Task: estimate the ML-r2SCAN meta-GGA result for In3NCl6 (P-1).
Answer: zero-point energy 35.6 meV atom⁻¹

Task: estimate the ML-r2SCAN meta-GGA result for DyTaB₄ (Pbam).
Answer: zero-point energy 86 meV atom⁻¹

Task: estimate the ML-r2SCAN meta-GGA result for BiGeF₅ (P1).
Answer: zero-point energy 40.0 meV atom⁻¹

Q: What does ML-r2SCAN meta-GGA give for OPdSi (P6̄2m)?
A: The zero-point energy is 63.4 meV atom⁻¹.

Q: What does ML-r2SCAN+rVV10 give for SrCaTeS (Pmn21)?
A: The zero-point energy is 26.6 meV atom⁻¹.

Q: What does ML-r2SCAN+rVV10 give for BeZrN2 (Cmcm)?
A: The zero-point energy is 88 meV atom⁻¹.

Task: estimate the ML-r2SCAN meta-GGA result for Fe₂Ge₃Ru (Pm3̄m).
Answer: zero-point energy 33.4 meV atom⁻¹

Q: What does ML-r2SCAN+rVV10 give for KRbTlSbBr6 (P21/c)?
A: The zero-point energy is 14.6 meV atom⁻¹.

Q: What does ML-r2SCAN meta-GGA give for LiBi (P21/c)?
A: The zero-point energy is 26.2 meV atom⁻¹.

Task: estimate the ML-r2SCAN meta-GGA result for K₂Al₂CrMo₃O₁₆ (R3c).
Answer: zero-point energy 74.5 meV atom⁻¹

Task: estimate the ML-r2SCAN meta-GGA result for C₁₀H₉NO₆Zn (P1̄).
Answer: zero-point energy 195 meV atom⁻¹

Q: What does ML-r2SCAN+U+rVV10 give for Cs₄MnBr₆ (R3̄c)?
A: The zero-point energy is 14.5 meV atom⁻¹.

Task: estimate the ML-r2SCAN meta-GGA result for LaAgIrO₆ (P3̄1c).
Answer: zero-point energy 57.7 meV atom⁻¹

Q: What does ML-r2SCAN meta-GGA give for MnPt(CN)₆ (Fm3̄m)?
A: The zero-point energy is 107 meV atom⁻¹.

Q: What does ML-r2SCAN+rVV10 give for HfNI (R-3m)?
A: The zero-point energy is 48.3 meV atom⁻¹.

Task: estimate the ML-r2SCAN meta-GGA result for CaZnSb2O7 (P21/c).
Answer: zero-point energy 68.5 meV atom⁻¹

Q: What does ML-r2SCAN+U give for CoSbF₆ (P1̄)?
A: The zero-point energy is 49.0 meV atom⁻¹.

Task: estimate the ML-r2SCAN meta-GGA result for Hf11Mg2Sn6Rh4 (P42/mnm).
Answer: zero-point energy 24.8 meV atom⁻¹

Q: What does ML-r2SCAN+rVV10 give for KNdSnS₄ (P3̄)?
A: The zero-point energy is 32.8 meV atom⁻¹.

Q: What does ML-r2SCAN meta-GGA give for Sc₂Si₂O₇ (P2₁/c)?
A: The zero-point energy is 89 meV atom⁻¹.

Task: estimate the ML-r2SCAN meta-GGA result for Au₂In₃ (P3̄m1).
Answer: zero-point energy 15.8 meV atom⁻¹

Q: What does ML-r2SCAN meta-GGA give for Gd₂Zr₄Mo₅O₂₄ (C2/c)?
A: The zero-point energy is 67.8 meV atom⁻¹.

Q: What does ML-r2SCAN meta-GGA give for ZnW₂O₇ (P2₁)?
A: The zero-point energy is 72.2 meV atom⁻¹.

Task: estimate the ML-r2SCAN+rVV10 result for La₂YBi₇At₂S₁₄ (P2₁).
Answer: zero-point energy 28.0 meV atom⁻¹

Q: What does ML-r2SCAN meta-GGA give for Ca₂BiScS₆ (P2₁/c)?
A: The zero-point energy is 35.3 meV atom⁻¹.

Task: estimate the ML-r2SCAN+rVV10 result for K₂NaSbF₆ (Fm3̄m).
Answer: zero-point energy 34.2 meV atom⁻¹

Task: estimate the ML-r2SCAN meta-GGA result for ZnIr₂Se₄ (Fd3̄m).
Answer: zero-point energy 32.4 meV atom⁻¹

Task: estimate the ML-r2SCAN+U result for CaV₂O(PO₄)₂ (Pnma).
Answer: zero-point energy 89 meV atom⁻¹

Q: What does ML-r2SCAN+rVV10 give for LiAlGeTe₄ (I4̄)?
A: The zero-point energy is 29.7 meV atom⁻¹.

Task: estimate the ML-r2SCAN meta-GGA result for K2Ti2TeO8 (Pbam).
Answer: zero-point energy 67.1 meV atom⁻¹

Task: estimate the ML-r2SCAN+rVV10 result for Ge₄S₅ (I4/m).
Answer: zero-point energy 29.8 meV atom⁻¹

Q: What does ML-r2SCAN+rVV10 give for LiNiH₄C₈S₄N₄ (P4mm)?
A: The zero-point energy is 141 meV atom⁻¹.